Approximate values from a learned model for known or invented materials (not simulated directly)

Calculations on the (110) surface of Hf4NiRh [F-43m] with ML-r2SCAN yield a surface energy γ of 2.1 J/m2.
Calculations on F₁₆K₃Mg₂Sb₃ [P321, no. 150] with ML-r2SCAN yield an effective mass of holes of 6 m₀.
Calculations on the Hf₂Si(211)/CaPtO₃(011) interface with ML-r²SCAN+rVV10 with HSE06 band edges (remark: this method failed a lab check) yield a Schottky barrier height for electrons of 1.5 eV.
With ML-r2SCAN, we obtain for the crystalline SbPt–Al₂O₃ interface (remark: a learned potential made the glass) an ideal work of separation with unrelaxed surfaces of 0.3 J/m2.